Machine-learning estimates, not calculations

According to ML-HSE06, an interstitial Be atom and the S-on-O substitution side by side in monoclinic HfO2 has a binding energy (attraction positive) for S_O(0) + Be_i(+2) → S_O–Be_i(+2) of 0.31 eV.